Task: estimate the ML-r2SCAN meta-GGA result for Ti2TaLa4RbO13 (space group R-3m) (T = 300 K).
Answer: median free path (heat carriers) 20 nm

Task: estimate the ML-r2SCAN meta-GGA result for MgGeSe (space group P2_1/c).
Answer: reflectance below the gap 0.25

Q: What does ML-r²SCAN shifted to the HSE06 gap give for the rubidium hafnium hydride Rb2HfH6 (space group P-62m)?
A: The refractive index at long wavelengths is 1.8.

Task: estimate the ML-r2SCAN meta-GGA result for Hf4Y8Si14AsC2Se (space group C2).
Answer: reflectance (dip in reflectance) 45 %